Predictions of a model fitted to DFT for possibly hypothetical materials (not simulated directly)

amorphous Al96Si4 oxide
functional: ML-r2SCAN+rVV10
remark: a learned potential made the glass
material density: 3.16 g/cm^3

glassy silicon zinc oxynitride (Si₀.₉₄Zn₀.₀₆O₁.₀₃₁N₀.₆₀₆)
functional: ML-r2SCAN+rVV10
remark: a learned potential made the glass
material density: 2.71 g/cm^3

glassy Sb₀.₄₁Se₀.₃₈Te₀.₁₁Ge₀.₁
functional: ML-r2SCAN+rVV10
remark: a learned potential made the glass
material density: 5.39 g/cm^3

glassy Y₀.₃₇Zr₀.₂₈Hf₀.₂₂Al₀.₁₃O₁.₇₅
functional: ML-r2SCAN+rVV10
remark: a learned potential made the glass
material density: 6.07 g/cm^3